Machine-learning estimates, not calculations

{"compound": "monoclinic ZrO2", "space_group": "P21/c", "system": "Ga on Zr's site next to interstitial vanadium (V, which isn't a vacancy)", "method": "ML-HSE06", "association energy for Ga_Zr′ + vanadium_i′ -> (Ga_Zr-vanadium_i)′′ (positive if bound) [eV]": 0.71}
{"compound": "cubic scandium sesquioxide", "system": "Be-Li pair (Be_i–Li_Sc)", "method": "surrogate HSE06", "association energy for n-type limit, EF = Ec (positive if bound) [eV]": 0.51}